# Values estimated by a neural network for known or invented materials (not first-principles results)

With ML-r2SCAN with HSE06 band edges, we obtain for lanthanum incorporated on the barium sublattice in BaF₂ (barium difluoride) (space group Pnma) (at the allowed chemical potentials that minimize its formation energy) (remark: further charges may be stable) a formation energy with Fermi level in mid gap of -2.38 eV.
With ML-r2SCAN with HSE06 band edges, we obtain for interstitial carbon in C₄H₆N₂O (space group Fdd2) (at the allowed chemical potentials that minimize its formation energy) (remark: further charges may be stable) a formation energy with Fermi level in mid gap of 3.81 eV.